Estimated by a model fitted to DFT

With ML-estimated r2SCAN+rVV10, we obtain for the body-centered cubic Ta (110)/ζ-Fe2N-type W2C (010) interface a work of separation of 5.5 J/m².
Calculations on the CoO-ended PtCoO2 (01−11)/Mg (0001) interface with ML-estimated r2SCAN+rVV10 (remark: this method has passed no lab check, and failed one on pairs that react) yield a work of separation of 2.5 J/m².
Calculations on the cubic Nb3Pt (110)/monoclinic SrAl4O7 (001) interface with ML-estimated r2SCAN+rVV10 (remark: this method failed a lab check: work of separation) yield a work of separation of 2.2 J/m².
Calculations on the Zr-ended ZrB2 (0001)/W (110) interface with ML-estimated r2SCAN+rVV10 (remark: this method has passed no lab check, and failed one on pairs that react) yield a work of separation of 5 J/m².
With ML-estimated r2SCAN+rVV10, we obtain for the orthorhombic SrSn (010)/trigonal CaSb2O6 (10-11) interface (remark: this method failed a lab check: work of separation) a work of separation of 1.6 J/m².
Calculations on the tetragonal NbRu (111)/cubic VH2 (111) interface with ML-estimated r2SCAN+rVV10 yield a work of separation of 3.4 J/m².
With ML-estimated r2SCAN+rVV10, we obtain for the hexagonal MoTe2 (0001)/trigonal Li2CeP2 (0001) interface a work of separation of 0.4 J/m².
Calculations on Pnnm CaCl2(010) on C2/m Sc2Si2O7(110) with ML-estimated r2SCAN+rVV10 yield a work of separation of 0.5 J/m².
With ML-estimated r2SCAN+rVV10, we obtain for the body-centered cubic K (110)/hexagonal HfB2 (0001) interface a work of separation of 1.5 J/m².
Calculations on the cubic YbHg (110)/face-centered cubic Pd (111) interface with ML-estimated r2SCAN+rVV10 yield a work of separation of 3.5 J/m².
Calculations on the cubic Mo3Ge (100)/cubic TaN (100) interface with ML-estimated r2SCAN+rVV10 yield a work of separation of 3.3 J/m².
With ML-estimated r2SCAN+rVV10, we obtain for the hexagonal YSi2 (10-10)/tetragonal BaTe3 (001) interface (remark: this method failed a lab check: work of separation) a work of separation of 0.9 J/m².
Calculations on the tetragonal Ta2Ni (110)/tetragonal NbPd3 (112) interface with ML-estimated r2SCAN+rVV10 yield a work of separation of 4.7 J/m².
Calculations on R-3m AgScO2(01-12) on Fm-3m BaTe(100) with ML-estimated r2SCAN+rVV10 yield a work of separation of 0.6 J/m².
With ML-estimated r2SCAN+rVV10, we obtain for R-3m Ti8C5(01-15) on P212121 KAs(001) (remark: this method failed a lab check: work of separation) a work of separation of 1 J/m².
Calculations on P6222 NbSi2(10-10) on Pm-3m CsAu(110) with ML-estimated r2SCAN+rVV10 (remark: this method failed a lab check: work of separation) yield a work of separation of 1.2 J/m².
With ML-estimated r2SCAN+rVV10, we obtain for Pm-3m TiRu(111) on R-3 BiI3(0001) (remark: this method failed a lab check: work of separation) a work of separation of 1.4 J/m².
Calculations on the MAX-phase V2GaC (0001)/Mn5Si3-type Ti5Si3 (0001) interface with ML-estimated r2SCAN+rVV10 yield a work of separation of 4.9 J/m².
Calculations on the tetragonal FeNi (101)/tetragonal Sn (110) interface with ML-estimated r2SCAN+rVV10 yield a work of separation of 2.4 J/m².
With ML-estimated r2SCAN+rVV10, we obtain for the CuAu-type NbIr (110)/orthorhombic Ir2Si (001) interface a work of separation of 5.1 J/m².
With ML-estimated r2SCAN+rVV10, we obtain for the cubic MgAu (111)/trigonal HfS2 (0001) interface (remark: this method failed a lab check: work of separation) a work of separation of 0.9 J/m².
Calculations on the cubic perovskite RbGeI3 (110)/tetragonal SnO2 (100) interface with ML-estimated r2SCAN+rVV10 yield a work of separation of 0.6 J/m².
Calculations on the MAX-phase Zr2InN (10-10)/hexagonal close-packed Os (10-11) interface with ML-estimated r2SCAN+rVV10 yield a work of separation of 2.9 J/m².
Calculations on F-43m AlP(111)A on F-43m ZnS(111)A with ML-estimated r2SCAN+rVV10 yield a work of separation of 1.2 J/m².
Calculations on the tetragonal TaMoN (001)/hexagonal Tc (0001) interface with ML-estimated r2SCAN+rVV10 yield a work of separation of 2.9 J/m².
With ML-estimated r2SCAN+rVV10, we obtain for Pbcm TlF(100) on P-3m1 BaMg2P2(0001) a work of separation of 0.6 J/m².
With ML-estimated r2SCAN+rVV10, we obtain for the face-centered cubic Au (100)/monoclinic NdS2 (100) interface (remark: this method failed a lab check: work of separation) a work of separation of 1.1 J/m².
Calculations on Fm-3m Al(100) on Pm-3m LaMg(100) with ML-estimated r2SCAN+rVV10 yield a work of separation of 2.2 J/m².
With ML-estimated r2SCAN+rVV10, we obtain for the tetragonal Co2B (101)/hexagonal LiO (0001) interface (remark: this method failed a lab check: work of separation) a work of separation of 0.9 J/m².
Calculations on R-3m Y2C(0001) on P6/mmm VB2(10-12) with ML-estimated r2SCAN+rVV10 yield a work of separation of 3.4 J/m².
With ML-estimated r2SCAN+rVV10, we obtain for the cubic ScN (100)/polar orthorhombic ZrO2 (100) interface a work of separation of 1.7 J/m².
With ML-estimated r2SCAN+rVV10, we obtain for the rutile-type GeO2 (101)/CuPd (110) interface (remark: this method failed a lab check: a work of adhesion's change between two substrates) a work of separation of 1.6 J/m².